All results below come from a machine-learned surrogate that estimates what the named method would give; none is a calculation or measurement. Some random noise has been added.

For the interfacial segregation energy (energy at the preferred interface site, taking the semiconductor interior as zero) for In at a site normally held by Si at the interface of HfW2 on Si(110) (remark: an idealized interface), the ML-r2SCAN value is -1.1 eV.
For substitutional Sn on the Si site at the Re/Si(111) interface (remark: an idealized interface), the ML-r2SCAN best-site segregation energy (interface minus semiconductor interior) is -0.36 eV.
The short answer is that the ML-r2SCAN segregation energy per dopant atom for substitutional Mg on the Si site at the junction of Nb3Sn and Si(001) (remark: an idealized interface) is -2.3 eV.
[ML-r2SCAN] The solute segregation energy (energy with the dopant at its preferred interface site less that with it in the semiconductor) for the C-on-Si substitution at the junction of Y2Au (relaxed from COD 2018284) and SiGe(110) (remark: an idealized interface) is -0.7 eV.
The ML-r2SCAN data give the segregation energy per atom (most stable interface position minus a position inside the semiconductor) for the F_i defect at the buried interface of LaGe (relaxed from COD 7222537)-covered Si(110) (remark: an idealized interface) as about -3.0 eV.
Q: What is the ML-r2SCAN solute segregation energy (energy with the dopant at its preferred interface site less that with it in the semiconductor) for substitutional As on the Si site at the buried interface of Li-covered SiGe(110) (remark: an idealized interface)? A: about -1.2 eV.
Note on an interface between GdSi and SiGe(110) containing substitutional Se on the Si site (remark: an idealized interface): interface segregation energy (referenced to the dopant inside the semiconductor, negative if the best interface site attracts it) with ML-r2SCAN is -4.3 eV.
Density functional theory with ML-r2SCAN puts the interfacial segregation energy (energy at the preferred interface site, taking the semiconductor interior as zero) for an interstitial Cl atom at the amorphous HfO2/Ge(001) interface (remark: an idealized interface; a learned potential made the glass) at -3.7 eV.
With exchange and correlation described by ML-r2SCAN, the segregation energy (dopant energy at the best interface site minus that inside the semiconductor) for a substitutional Zn atom placed at the La (fcc)-on-SiGe(110) interface (remark: an idealized interface) is -0.91 eV.
ML-r2SCAN predicts the segregation energy (energy change on moving the dopant from inside the semiconductor to its most stable interface site) for the Sn_Si substitutional defect at an interface site in the PtGe/Si(001) stack (remark: an idealized interface) to be about -0.67 eV.
As for an interstitial Ti atom at the interface between Pd and Ge(001) (remark: an idealized interface), the best-site segregation energy with ML-r2SCAN comes out at -1.86 eV.
The ML-r2SCAN prediction for the minimum segregation energy (interface minus semiconductor interior, at the most favourable site) of GdSi2 on Ge(001) with one In atom in place of a host Ge atom at the interface (remark: an idealized interface) is -1.0 eV.
ML-r2SCAN predicts the segregation energy for N at an interstitial site at the interface of amorphous SiO2 on Ge(001) (remark: an idealized interface; a learned potential made the glass) to be about -0.9 eV.
The value we adopt for the ML-r2SCAN segregation energy (energy change on moving the dopant from inside the semiconductor to its most stable interface site) of Al on the Si sublattice placed at the Tl-on-Si(001) interface (remark: an idealized interface) is -1.4 eV.
